Machine-learning estimates, not calculations

α-quartz SiO2 [P3221], As_Si substitutional defect and the Na interstitial on neighbouring sites
functional: surrogate HSE06
remark: shallow levels aren't counted
thermodynamic 0/-2 level above the valence band: 7.19 eV

CuAu-I ordered InGaAs2 [P-4m2], first-neighbour pair formed by one Nb atom in place of a host Ga atom and Re on the In sublattice, an ordered alloy
functional: ML-HSE06
remark: shallow levels aren't counted
energy of the +1/0 transition above the valence band top: 0.46 eV

cubic InP [F-43m], nearest-neighbor pair of interstitial iron and selenium at a phosphorus site
functional: ML-HSE06
binding energy (positive if they attract) (between neutral defects): 0.05 eV

fluorite CeO2, Co_i interstitial beside a strontium atom occupying a cerium site
functional: ML-predicted HSE06
remark: shallow levels aren't counted
ε(+1/0) referenced to the valence band edge: 1.77 eV

rutile GeO2, nearest-neighbor pair of a Li interstitial and La on the Ge site
functional: ML-predicted HSE06
Fermi-level-dependent binding energy at the conduction band's bottom: 0.59 eV

bixbyite In2O3, Sb on the In sublattice immediately neighbouring N at an interstitial site
functional: ML-HSE06
remark: shallow levels aren't counted
(+3/+2) level measured from the valence band maximum: 1.18 eV

silicon, F_i-Si_i pair
functional: ML-HSE06
binding energy for F_i(+1) + Si_i(0) → F_i–Si_i(+1): 1.98 eV

monoclinic HfO2, first-neighbour pair formed by a vacancy on the Hf sublattice and the Hf monovacancy
functional: surrogate HSE06
complex binding energy with E_F at the conduction band's bottom: -1.76 eV

InGaZnO4 [P2/m], La on Ga's site next to S on O's site, an ordered alloy
functional: ML-HSE06
remark: shallow levels aren't counted
E(+5/+4) − E_VBM: 0.14 eV

zinc-blende GaSb [F-43m], Cu on Ga's site next to W on Ga's site
functional: ML-estimated HSE06
remark: shallow levels aren't counted
0/-1 thermodynamic level below the CBM: 0.63 eV

monoclinic ZrO2, complex of an interstitial Cu atom and one Si atom in place of a host O atom at nearest-neighbour separation
functional: ML-HSE06
binding energy (positive if they attract) (Si_O(0) + Cu_i(+1) → Si_O–Cu_i(+1)): 1.02 eV

hexagonal GaN, complex of Ni substituting for Ga and Sn in place of one Ga atom
functional: ML-predicted HSE06
complex binding energy for total charge +1: 0 eV

orthorhombic Si2N2O, Ba on Si's site next to interstitial Cl
functional: estimated HSE06
binding energy (positive if they attract) (Ba_Si(-1) + Cl_i(+1) → Ba_Si–Cl_i(0)): 2.37 eV

θ-Al2O3, Hf_Al substitution paired with a chromium interstitial
functional: ML-predicted HSE06
remark: shallow levels aren't counted
depth of the +4/+3 level below the CBM: 6 eV

β-Ga2O3, extra, interstitial N atom beside an In_Ga substitution
functional: surrogate HSE06
binding energy for all-neutral constituents: -0.07 eV

ZnTe [F-43m], substitutional Mg on the Zn sublattice paired with a Sn atom occupying a Zn site
functional: ML-HSE06
remark: shallow levels aren't counted
ε(+2/0) measured down from the conduction band edge: 1.29 eV